Surrogate-model predictions

- beta-Si3N4 (space group P6_3/m), complex of Cr at an interstitial site and Na at an interstitial site: surrogate hybrid DFT (HSE06) (remark: shallow levels aren't counted) (2+/1+) thermodynamic transition level above the valence band edge 2.62 eV
- 2H-WSe2 (space group P63/mmc), Ge on W's site next to P on Se's site: ML-estimated hybrid DFT (HSE06) (remark: shallow levels aren't counted) (1-/2-) thermodynamic transition level above the valence band edge 0.92 eV